# Surrogate-model predictions for possibly hypothetical materials (not calculations)

LaAgSrTe3 [Pnma, no. 62] by ML-r²SCAN+rVV10 shifted to the HSE06 gap => c-axis refractive index at 589 nm 3.27
Ta2Cs3Fr3S8 [P1, no. 1] by ML-r²SCAN+rVV10 shifted to the HSE06 gap => c-axis refractive index at 589 nm 2.06
ordered Ba5.5Sr0.5Li3Cd3Bi7 [P-1, no. 2] by ML-r²SCAN+rVV10 shifted to the HSE06 gap => c-axis refractive index at 589 nm 4.36
InNaSe2 [P-4m2, no. 115] by ML-r²SCAN+rVV10 shifted to the HSE06 gap => c-axis refractive index at 589 nm 2.52
NpTlO2F4 [P-421m, no. 113] by ML-r²SCAN+rVV10 shifted to the HSE06 gap => c-axis refractive index at 589 nm 1.78
Li2Hf4CdTe12 [C222] by ML-r²SCAN+rVV10 shifted to the HSE06 gap => c-axis refractive index at 589 nm 3.88
TlHgIrCl6 [C2] by ML-r²SCAN+U+rVV10 shifted to the HSE06 gap => c-axis refractive index at 589 nm 2.09
SiAg8SnGe3Te13 [Pbcm, no. 57] by ML-r²SCAN+rVV10 shifted to the HSE06 gap => c-axis refractive index at 589 nm 3.91
RbBaCrF6 [P3m1] by ML-r²SCAN+U shifted to the HSE06 gap => c-axis refractive index at 589 nm 1.53
AgTiO5As [C2/c, no. 15] by ML-r²SCAN+U shifted to the HSE06 gap => c-axis refractive index at 589 nm 2.26
Bi2P4O13 [C2221, no. 20] by ML-r²SCAN shifted to the HSE06 gap => c-axis refractive index at 589 nm 1.79
CuInSnTe2Se [Cmcm] by ML-r²SCAN shifted to the HSE06 gap => c-axis refractive index at 589 nm 4.88
ordered InTe0.25Se0.75 [P63mc, no. 186] by ML-r²SCAN+rVV10 shifted to the HSE06 gap => c-axis refractive index at 589 nm 3.16
Cs2LiRhF6 [P-3m1] by ML-r²SCAN+rVV10 shifted to the HSE06 gap => c-axis refractive index at 589 nm 1.57
Cs5AgO5C [Pmm2, no. 25] by ML-r²SCAN+rVV10 shifted to the HSE06 gap => c-axis refractive index at 589 nm 1.79
Ga6YNa2SbS13 [P-1, no. 2] by ML-r²SCAN shifted to the HSE06 gap => c-axis refractive index at 589 nm 2.46
ThCe2Na3Cs3F18 [R-3c, no. 167] by ML-r²SCAN shifted to the HSE06 gap => c-axis refractive index at 589 nm 1.51
Cs2NbO3F [I4mm] by ML-r²SCAN shifted to the HSE06 gap => c-axis refractive index at 589 nm 1.86
Ac2SeSH2 [P-42m, no. 111] by ML-r²SCAN shifted to the HSE06 gap => c-axis refractive index at 589 nm 2.52
VTi2FeO6 [P1, no. 1] by ML-r²SCAN+U+rVV10 shifted to the HSE06 gap => c-axis refractive index at 589 nm 2.78
CsIBr [I4/mmm, no. 139] by ML-r²SCAN shifted to the HSE06 gap with spin–orbit coupling => c-axis refractive index at 589 nm 3.22
ScRbGe3Se5 [P-1, no. 2] by ML-r²SCAN shifted to the HSE06 gap => c-axis refractive index at 589 nm 3.28
RbPdF4 [P21/c] by ML-r²SCAN shifted to the HSE06 gap => c-axis refractive index at 589 nm 2.24
Ba10P2N3F5 [P321, no. 150] by ML-r²SCAN shifted to the HSE06 gap => c-axis refractive index at 589 nm 2.67